Output of a DFT surrogate.

Within ML-HSE06, B₁₅CaNa₇O₃₀Y₂ (space group R32) is found to have an estimated band gap E_g of 6.34 eV.
The (100) surface of FeGeF7 (space group P2/m) was studied in ML-r2SCAN+U, where its IP equals 10.15 eV.
Within ML-r2SCAN, the Pt₂Ge–InAs(100) interface is found to have an interface energy E_int of 0.49 J/m².
Within ML-r2SCAN+U, Ba₇Ca₂Hf₃O₂₀V₂ (space group R3̄m) is found to have a bulk modulus B_0 of 111 GPa.
A Te monovacancy in O₉Te₄ (space group R3̄) was studied in ML-DD-RSH-CAM (remark: further charges may be stable), where its (+1/0) CTL above the VBM equals 2.09 eV.
amorphous La49Fe41Ca10 oxynitride with 19% N was studied in ML-r2SCAN with HSE06's shift (remark: a learned potential made the glass; this method failed a lab check), where its estimated Tauc gap equals 3.47 eV.
Within ML-r2SCAN+rVV10 with HSE06 band edges, a NbP(001) contact on Sr₂Nb₂O₇(010) (remark: this method failed a lab check) is found to have an n-type Schottky barrier of -0.02 eV.
Within ML-r2SCAN, amorphous Fe41P26Co24Si9 (remark: a learned potential made the glass) is found to have an E_form of -0.20 eV per atom.
Within ML-r2SCAN+rVV10 with HSE06 band edges, Cu₂HgGeS₄(001)/ZrCl₂(0001) is found to have a VBO (Cu₂HgGeS₄ relative to ZrCl₂) of -0.69 eV.
Within ML-r2SCAN, amorphous In₀.₈₆Sn₀.₁₁Si₀.₀₃Ox (remark: a learned potential made the glass) is found to have an ε(0) of 15.7.
CdS₂Zn (space group Pnma) was studied in ML-r2SCAN, where its high-frequency dielectric constant ε_∞ (r2SCAN) equals 5.55.
A dilute Ti impurity in fcc metallic silver was studied in ML-r2SCAN, where its solution energy relative to the elemental solute equals 0.60 eV.